Values estimated by a neural network (not calculations)

With ML-HSE06, we obtain for the (310) surface of Na5CrO4N (Cmc21) (from the bulk band edges) an ionization energy of 4.19 eV.
Calculations on Si<sub>0.76</sub>Mg<sub>0.24</sub>O<sub>x</sub>N<sub>y</sub> glass (N/(N+O) = 0.41) with ML-r²SCAN (remark: a learned potential made the glass) yield a static dielectric constant of 7.44.
Calculations on Sr4SiMg4TeSe5 (P-1) with ML-r²SCAN yield a static permittivity of 12.1.
Calculations on Nb<sub>2</sub>Mo<sub>3</sub>O<sub>14</sub>(010) surface (Imm2) with ML-r²SCAN yield a surface energy of 0.56 J/m2.